Q: What does ML-r2SCAN+rVV10 give for Ga4Be2MnSb2As4 (Ibam, orthorhombic) (temp. 300 K)?
A: The upper cut-off frequency enclosing 90% of the integrated spectral thermal conductivity κ(ω) is 104 1/cm.

Q: What does ML-r2SCAN+U give for Cr4Mn3SrO12 (Im-3, cubic) (temp. 300 K)?
A: The upper cut-off frequency enclosing 90% of the integrated spectral thermal conductivity κ(ω) is 246 1/cm.